compound & space group & case & method & result \\
\hline
AuTlF4 & I4/mcm & at T = 300 K & ML-DFT (r2SCAN) & percentage contribution of four-phonon processes to the scattering of heat-carrying phonons 23.9 \\
Ba3Na3GdY2S9 & P-1 & - & ML-r²SCAN+rVV10 and r²SCAN & h⁺ polaron binding energy 101 meV \\
C10H16N2I4 & P-1 & - & ML-DFT (r2SCAN) & band gap Eg neglecting spin-orbit coupling (r2SCAN) 2.00 eV \\
Bi5O6(AsO4) & P-1 & - & ML-DFT (r2SCAN) & ρ_calc 8.15 g/cm³ \\
IrSm5 & Amm2 & - & ML-DFT (r2SCAN) & ωp,min 1.77 eV \\
Be6Sr4Ge15O40 & Pna2_1 & - & ML-DFT (r2SCAN) & average elastic wave velocity vm 3.69 km s⁻¹ \\
PtLu & Pnma & - & ML-DFT (r2SCAN) & bulk modulus 124 GPa \\
ZnSc2Se4 & C2/m & at 300 K & ML-DFT (r2SCAN) & heat-capacity-weighted relative anharmonic linewidth (% of phonon frequency) 4.15 \\